# A fitted model's guesses for materials that may not exist (not simulated directly)

## rhombohedral indium monoselenide (0001)/tetragonal AlInP$_2$ (100) [zincblende (110)] junction, fit 2
ML-r2SCAN+rVV10 with HSE06 band edges results
valence band step from AlInP$_2$ to InSe: 0.1 eV

## R-3m Sr2NBr(10-14) on Fddd Ag2SO4(011), fit 2
ML-r2SCAN+rVV10 with HSE06 band edges results
valence band step from Ag$_2$SO$_4$ to Sr$_2$NBr: 1.7 eV

## rock-salt lithium fluoride (100)/hexagonal molybdenum disulfide (0001) junction, fit 2
ML-r2SCAN+rVV10 with HSE06 band edges results
valence band step from MoS$_2$ to LiF: -3.8 eV

## rock-salt lithium fluoride (100)/hexagonal potassium phosphide (0001) junction
ML-r2SCAN+rVV10 with HSE06 band edges results
valence band step from K$_3$P to LiF: -6.9 eV

## cubic calcium sulfide (100)/γ-AgI (110) junction
ML-r2SCAN+rVV10 with HSE06 band edges results
valence band step from AgI to CaS: -0.3 eV

## cubic potassium zinc fluoride (100)/tetragonal nickel fluoride (100) junction
ML-r2SCAN+rVV10 with HSE06 band edges results
valence band step from NiF$_2$ to KZnF$_3$: -0.5 eV

## trigonal lanthanum oxide (0001)/cubic chromium nitride (100) junction
ML-r2SCAN+rVV10 with HSE06 band edges results
valence band step from CrN to La$_2$O$_3$: -2.4 eV

## rhombohedral calcium cyanamide (01$\bar{1}$2)/β-PbF$_2$ (111) junction
ML-r2SCAN+rVV10 with HSE06 band edges results
valence band step from PbF$_2$ to CaCN$_2$: 2.0 eV